In$_{0.9375}$Al$_{0.0625}$P/In$_{0.1875}$Al$_{0.8125}$As$_{0.75}$Sb$_{0.25}$ interface, (001) orientation, at the in-plane lattice constant of InP / ML-HSE06 + SOC / estimated energy gap of In$_{0.9375}$Al$_{0.0625}$P: 1.48 eV
WMn$_{4}$Sc$_{3}$ in #123 / ML-r²SCAN / elastic stiffness constant C$_{11}$: 149 GPa
Sr2NiSC in P4/mmm / ML-r²SCAN / V/N: 22.0 A^3/atom
Nb$_{4}$Tc$_{2}$O$_{17}$ in #150 / ML-r²SCAN shifted to the HSE06 gap / n(589 nm): 2.49
K$_{2}$BaF$_{4}$ in #139 / ML-HSE / optical index n: 1.399
Zr$_{9}$Zn$_{2}$Ag$_{4}$ in #43 / ML-r²SCAN / √⟨v_F²⟩: 2.20 ×10⁵ m/s
CsNaSrF$_{4}$ in #62 / ML-r²SCAN shifted to the HSE06 gap / Δn(λ → ∞): 0.0053
melt-quenched amorphous Zr$_{0.66}$Hf$_{0.17}$Al$_{0.17}$O$_{1.915}$ / ML-r²SCAN with HSE06's shift (remark: a learned potential made the glass; this method failed a lab check) / n at 633 nm: 2.114